Surrogate-model predictions for known or invented materials.

ML-r²SCAN+rVV10 gives amorphous C41N22S30O7 at 3.035 g/cm³ (remark: a learned potential made the glass) an energy of formation from the elements of 0.1 eV per atom.
ML-r²SCAN+rVV10 gives amorphous Cu59Ge41 oxide (remark: a learned potential made the glass) an energy of formation from the elements of -1.5 eV per atom.
ML-r²SCAN predicts that amorphous Cu79Nb21 (remark: a learned potential made the glass) has an energy of formation from the elements of 0.1 eV per atom.
ML-r²SCAN+rVV10 predicts that a-W12.5Ti9.6Ca7.7B2.2O67.9 (remark: a learned potential made the glass) has an energy of formation from the elements of -2.8 eV per atom.
ML-r²SCAN+rVV10 gives a-GeTeSe (atomic ratio Ge:Te:Se = 13:74:13) (remark: a learned potential made the glass) an energy of formation from the elements of 0.1 eV per atom.
ML-r²SCAN+rVV10 predicts that a-B16.6Si13.6Al4.4Hf2.2O63.2 (remark: a learned potential made the glass) has an energy of formation from the elements of -2.8 eV per atom.
ML-r²SCAN+rVV10 predicts that amorphous Zn58Si31W11 oxide (remark: a learned potential made the glass) has an energy of formation from the elements of -2.2 eV per atom.
ML-r²SCAN gives amorphous Fe78B10Si12 (remark: a learned potential made the glass) an energy of formation from the elements of 0.0 eV per atom.
ML-r²SCAN predicts that WNiCo amorphous alloy (atomic ratio W:Ni:Co = 74:15:11) (remark: a learned potential made the glass) has an energy of formation from the elements of 0.3 eV per atom.
ML-r²SCAN gives FeLaTaCo amorphous alloy (atomic ratio Fe:La:Ta:Co = 58:18:15:9) (remark: a learned potential made the glass) an energy of formation from the elements of 0.2 eV per atom.
ML-r²SCAN+rVV10 gives amorphous Ti73Sr20Zr7 oxide (remark: a learned potential made the glass) an energy of formation from the elements of -3.4 eV per atom.
ML-r²SCAN+rVV10 predicts that a-Al15.4Ge13.6Hf5.1Mg2.6O63.2 (remark: a learned potential made the glass) has an energy of formation from the elements of -2.7 eV per atom.
ML-r²SCAN+rVV10 gives amorphous Fe59Ta23Si12Y6 oxide (remark: a learned potential made the glass) an energy of formation from the elements of -2.6 eV per atom.
ML-r²SCAN+rVV10 predicts that a-Ta19Si7.6W2.6O70.7 (remark: a learned potential made the glass) has an energy of formation from the elements of -2.9 eV per atom.
ML-r²SCAN+rVV10 gives a-GeTeS (atomic ratio Ge:Te:S = 27:15:58) (remark: a learned potential made the glass) an energy of formation from the elements of -0.2 eV per atom.
ML-r²SCAN+rVV10 gives a-Ta23Ti4.1Ge2.4O70.5 (remark: a learned potential made the glass) an energy of formation from the elements of -3.0 eV per atom.
ML-r²SCAN+rVV10 predicts that amorphous As40Ag12Se48 (remark: a learned potential made the glass) has an energy of formation from the elements of 0.0 eV per atom.
ML-r²SCAN+rVV10 gives amorphous Lu69Al31 oxynitride with 9% N (remark: a learned potential made the glass) an energy of formation from the elements of -3.4 eV per atom.
ML-r²SCAN gives a-NiB (atomic ratio Ni:B = 48:52) (remark: a learned potential made the glass) an energy of formation from the elements of -0.1 eV per atom.
ML-r²SCAN+rVV10 predicts that a-Si22.9Zr8.4In2.4O66.3 (remark: a learned potential made the glass) has an energy of formation from the elements of -3.0 eV per atom.
ML-r²SCAN+rVV10 gives a-In25.6Si12O62.4 (remark: a learned potential made the glass) an energy of formation from the elements of -2.2 eV per atom.
ML-r²SCAN+rVV10 predicts that amorphous Sn56Al24Si20 oxide (remark: a learned potential made the glass) has an energy of formation from the elements of -2.3 eV per atom.
ML-r²SCAN+rVV10 predicts that a-CrSiNH (atomic ratio Cr:Si:N:H = 11:57:22:10, 2.279 g/cm3) (remark: a learned potential made the glass) has an energy of formation from the elements of -0.3 eV per atom.
ML-r²SCAN+rVV10 gives amorphous Hf70Si23Sc7 oxide (remark: a learned potential made the glass) an energy of formation from the elements of -3.5 eV per atom.